Estimates for ideal, clean interfaces

Task: estimate the surrogate r²SCAN+rVV10 result for TiIr₃(100) deposited on VIr₃(110).
Answer: W_sep 5.93 J m-2

Task: estimate the surrogate r²SCAN+rVV10 result for AlInN₂(010) [wurtzite (10-10)] deposited on TiO₂(101) (I4₁/amd).
Answer: W_sep 1.94 J m-2

Q: What does surrogate r²SCAN+rVV10 give for Ni(111) deposited on BaPd(111)?
A: The W_sep is 2.32 J m-2.

Q: What does surrogate r²SCAN+rVV10 give for P21/m HfTe3(001) on Pnma LaInO3(110) (remark: this method failed a lab check: work of separation)?
A: The W_sep is 0.39 J m-2.

Q: What does surrogate r²SCAN+rVV10 give for I-4 Zr3Te(101) on P6/mmm ZrB2(0001)?
A: The W_sep is 4.86 J m-2.

Task: estimate the surrogate r²SCAN+rVV10 result for PtSb(10-10) deposited on RbLaS₂(10-11) (remark: this method failed a lab check: work of separation).
Answer: W_sep 0.38 J m-2

Task: estimate the surrogate r²SCAN+rVV10 result for Pnma Ni2Ge(001) on I41md NbAs(103).
Answer: W_sep 2.83 J m-2

Task: estimate the surrogate r²SCAN+rVV10 result for Y(0001) in contact with HfSiO₄(100) (remark: this method failed a lab check: a work of adhesion's change between two substrates).
Answer: W_sep 1.76 J m-2

Task: estimate the surrogate r²SCAN+rVV10 result for Pm-3m Ba3SnO(100) on I4/mmm Ba2ZnN2(001) (remark: this method failed a lab check: work of separation).
Answer: W_sep 0.96 J m-2

Q: What does surrogate r²SCAN+rVV10 give for Au(001) in contact with tetragonal zirconia-structured ZrO₂(001) (remark: this method failed a lab check: a work of adhesion's change between two substrates)?
A: The W_sep is 0.64 J m-2.

Q: What does surrogate r²SCAN+rVV10 give for Sr₂SnS₄(100) deposited on BeS(110)?
A: The W_sep is 0.28 J m-2.

Q: What does surrogate r²SCAN+rVV10 give for Pd₂₀Te₇(01-12) deposited on Ir₂Si(100)?
A: The W_sep is 3.32 J m-2.

Q: What does surrogate r²SCAN+rVV10 give for InGaAs₂(100) [zincblende (110)] deposited on CsAu(110)?
A: The W_sep is 0.66 J m-2.

Q: What does surrogate r²SCAN+rVV10 give for Rh(111) in contact with AlN(10−10) (remark: this method failed its lab check)?
A: The W_sep is 2.85 J m-2.

Q: What does surrogate r²SCAN+rVV10 give for ZnSnSb₂(100) deposited on BeO(11-20)?
A: The W_sep is 0.23 J m-2.

Q: What does surrogate r²SCAN+rVV10 give for Na(100) deposited on Ni₂In₃(10-10)?
A: The W_sep is 1.39 J m-2.